Within ML-DFT (r2SCAN), Tb₂O₃ (space group Ia3̄, no. 206) is found to have a static relative permittivity of 13.0.